Estimates, from a fitted model

For each compound: ML-estimated formation enthalpy [eV/atom]; ML-estimated volume per atom [Å³]
CdSn, -0.01 24.7
MnGeIr2, -0.36 13.90
SbS2, -0.25 23.6
ZnP4, -0.23 18.55
Al2Cr2ZnFe2O10, -2.44 10.05
LaNi2H7, -0.31 8.13
Zn3Fe, -0.04 13.52
orthorhombic GaTe3 (No. 63), -0.27 31.5